Calculated results with some random noise added

| formula | symmetry | case | method | result |
|---|---|---|---|---|
| HfO2 | Pca21 | Sc on Hf's site next to Si on Hf's site | approximate HSE06 | E_bind (n-type limit, E_F = E_c, energy released on pairing) -0.12 eV |
| AlN (aluminum nitride) | - | nearest-neighbor Ga_Al–Ti_Al pair | approximate HSE06 | E_bind (Ga_Al× + Ti_Al• → (Ga_Al-Ti_Al)•, energy released on pairing) -0.04 eV |